At the ML-r2SCAN+rVV10 with HSE06 band edges level, S incorporated on the As sublattice in SrAs in P-62m (in the growth regime where the defect forms most readily) (remark: further charges may be stable) shows a formation energy with Fermi level at valence band top (charge +1) of 1.06 eV.

At the ML-r2SCAN with HSE06 band edges level, antisite Ga on the Na sublattice in NaGa2AsSe2 in I-4m2 (in the growth regime where the defect forms most readily) (remark: further charges may be stable) shows a formation energy with Fermi level at valence band top (charge +1) of 0.27 eV.

At the ML-r2SCAN+rVV10 with HSE06 band edges level, vanadium incorporated on the Ga sublattice in HgGa2Te4 (mercury gallium telluride) in P212121 (in the growth regime where the defect forms most readily) (remark: further charges may be stable) shows a formation energy with Fermi level at valence band top (charge +1) of 0.84 eV.

According to ML-r2SCAN+rVV10 with HSE06 band edges, In incorporated on the Cd sublattice in Cd2GeSiAs4 in I-4 (in the growth regime where the defect forms most readily) (remark: further charges may be stable) has a formation energy with Fermi level at valence band top (charge +1) of -0.30 eV.